Output of a DFT surrogate:

With ML-r²SCAN, we obtain for a (100)-oriented tetragonal Ba3CaNb8V8O44 surface (space group P42/mnm, tetragonal) (from the bulk band edges) an IP of 7.67 eV.
With ML-r2SCAN+rVV10, we obtain for a (100)-oriented monoclinic ZrI4 surface (space group P2/c, monoclinic) (from the bulk band edges) an IP of 6.42 eV.
Calculations on a (210)-oriented cubic CdGa2O4 surface (space group Fd-3m, cubic) (from the bulk band edges) with ML-HSE06 yield an IP of 7.26 eV.
Calculations on the (100) surface of KNaBiAsO5 (space group P4/nmm) (from the bulk band edges) with ML-r²SCAN yield an IP of 5.79 eV.
With ML-HSE06, we obtain for the (131) surface of Mg2SnS4 (space group Cmmm) (from the bulk band edges) an IP of 6.73 eV.
Calculations on a (11-1)-oriented monoclinic B3As7Pb2Se3O17 surface (space group C2/c, monoclinic) (from the bulk band edges) with ML-HSE06 yield an IP of 6.43 eV.
With ML-HSE06, we obtain for a (110)-oriented tetragonal Mg2AlO2N surface (space group I4/mmm, tetragonal) (from the bulk band edges) an IP of 4.77 eV.
Calculations on a (10-11)-oriented trigonal CaP2O6 surface (space group P-31m, trigonal) (from the bulk band edges) with ML-r²SCAN yield an IP of 8.41 eV.
Calculations on the (010) surface of CaLa2O(OH)6·2H2O (space group P-1) (from the bulk band edges) with ML-r2SCAN+rVV10 yield an IP of 5.66 eV.
With ML-HSE06, we obtain for the (010) surface of Mg2Ga2SeS4 (space group Immm) (from the bulk band edges) an IP of 5.96 eV.
With ML-HSE06, we obtain for a (10-14)-oriented rhombohedral Y3BiO6 surface (space group R-3m, rhombohedral) (from the bulk band edges) an IP of 4.83 eV.
With ML-HSE06, we obtain for a (010)-oriented monoclinic Sr5TeS4 surface (space group C2/m, monoclinic) (from the bulk band edges) an IP of 4.59 eV.